| formula | space group | system | method | remark | result |
|---|---|---|---|---|---|
| glassy germanium-antimony-tellurium (12 at.% Ge, 33 at.% Sb and 55 at.% Te) | - | - | ML-r²SCAN+rVV10 | a learned potential made the glass | volumetric mass density 5.78 g/cm3 |
| PbCl2-type calcium fluoride | - | La_Ca, in the growth limit that most favours this defect | ML-r²SCAN with HSE06 band edges | further charges may be stable | defect formation energy E^f for a mid-gap Fermi level -2.00 eV |
| Sc₃Os₄Sb | Im3̄m, cubic | (310) surface | ML-r2SCAN | - | surface energy per unit area 2.13 J m-2 |
| Rb5NbO4F2 | Amm2 | F vacancy | ML-r²SCAN with HSE06 band edges | further charges may be stable | trap level Et − Ev (0/-) 5.28 eV |
| Sr₄TaZnAsN₄ | Pmm2, orthorhombic | - | ML-r²SCAN and r²SCAN+rVV10 | - | total (electronic + ionic) dielectric constant 13.7 |
| largely disordered Cr3Ca on amorphous ZrO2 | - | - | ML-r2SCAN | a learned potential made the glass | unrelaxed W_sep 4.19 J m-2 |
| Y2Ag6Ga | P-62m | - | ML-r²SCAN+rVV10 | - | predicted energy band gap 0.00 eV |
| Th₈NP₆ | Fm3̄m, cubic | - | ML-r²SCAN, quasi-harmonic to first order | - | average linear CTE at 300 K (r2SCAN) 7.5 ppm/K |
| Ru15H12BrFN2O4 | P1 | - | ML-r²SCAN+rVV10 | - | shear elastic modulus 42.8 GPa |
| Li3Bi(Te2)3 | P6322 | - | ML-r²SCAN+U | - | E_f -0.56 eV/atom |
| MgF₂ (110) with a VFeSb (110) overlayer | - | - | ML-r²SCAN+rVV10 | this method failed a lab check | work of separation per unit area 0.61 J m-2 |
| La2TbTiO6 | Cmc21 | - | ML-HSE06 | 4f levels left out | predicted energy band gap 2.17 eV |
| HfMnGe | P6̄m2, hexagonal | (112̄2) surface | ML-PBEsol | - | workfunction 4.13 eV |
| Pt (001) bonded to Y₂SiO₅ (001) | - | - | ML-r²SCAN+rVV10 | this method failed a lab check | interface separation energy 1.24 J m-2 |
| P63/mmc NiSb(10-10) on R-3 CaSnF6(01-12) | - | - | ML-r²SCAN+rVV10 with HSE06 band edges | this method failed a lab check | electron injection barrier 1.68 eV |
| monolayer MoSe₂ with an a-GaTaO₄ overlayer | - | - | ML-r²SCAN with hybrid band edges | a learned potential made the glass; this method failed a lab check | conduction band offset (CBO, GaTaO₄ relative to MoSe₂) 0.94 eV |